ML-r2SCAN+rVV10 predicts that F-43m CuI(110) on Pm-3m ScF3(110) (remark: this method failed a lab check) has a work of separation of 0.32 J/m².
ML-r2SCAN+rVV10 predicts that the monoclinic boron carbide (010)/orthorhombic BaB2Se6(001) interface (remark: this method failed a lab check) has a work of separation of 1.45 J/m².
ML-r2SCAN+rVV10 predicts that the cubic thorium dioxide (110)/loellingite iron diarsenide (010) interface, coincidence cell 2 (remark: this method failed a lab check) has a work of separation of 0.49 J/m².
ML-r2SCAN+rVV10 gives the rhombohedral zinc metatitanate (0001)/monoclinic arsenic triselenide (010) interface (remark: this method failed a lab check) a work of separation of 0.49 J/m².
ML-r2SCAN+rVV10 gives the tetragonal tin(100)/orthorhombic Ba2ZnAs2(110) interface, coincidence cell 2 (remark: this method failed a lab check) a work of separation of 0.74 J/m².
ML-r2SCAN+rVV10 gives the hexagonal thulium(0001)/tetragonal tin dioxide (110) interface (remark: this method failed a lab check) a work of separation of 4.96 J/m².
ML-r2SCAN+rVV10 gives Pbcn W2C(101) on R-3c Al2O3(0001) (remark: this method failed a lab check) a work of separation of 2.20 J/m².
ML-r2SCAN+rVV10 gives the hexagonal chromium aluminum carbide (0001)/orthorhombic BaPdS2(110) interface (remark: this method failed a lab check) a work of separation of 2.65 J/m².
ML-r2SCAN+rVV10 predicts that the face-centered cubic aluminum(110)/orthorhombic sodium pentasulfide (001) interface, coincidence cell 3 (remark: this method failed a lab check) has a work of separation of 1.41 J/m².
ML-r2SCAN+rVV10 predicts that Fm-3m SrF2(111) on P42/mnm MnF2(110) (remark: this method failed a lab check) has a work of separation of 0.72 J/m².
ML-r2SCAN+rVV10 predicts that Fd-3m YIr2(111) on Fm-3m BaF2(110) (remark: this method failed a lab check) has a work of separation of 1.13 J/m².
ML-r2SCAN+rVV10 gives the body-centered cubic niobium(110)/orthorhombic ruthenium diarsenide (010) interface (remark: this method failed a lab check) a work of separation of 3.26 J/m².
ML-r2SCAN+rVV10 gives the cubic titanium nitride (100)/orthorhombic indium(I) bromide (010) interface, coincidence cell 2 (remark: this method failed a lab check) a work of separation of 0.49 J/m².
ML-r2SCAN+rVV10 predicts that the tetragonal niobium phosphide (001)/sulvanite-type copper vanadium selenide (100) interface (remark: this method failed a lab check) has a work of separation of 2.22 J/m².
ML-r2SCAN+rVV10 predicts that the H-phase Ti2AlN(10-10)/rhombohedral silver indium oxide (01-12) interface (remark: this method failed a lab check) has a work of separation of 2.09 J/m².
ML-r2SCAN+rVV10 predicts that the B35 CoSn(0001)/monoclinic Ni3Sn4(20-1) interface (remark: this method failed a lab check) has a work of separation of 2.87 J/m².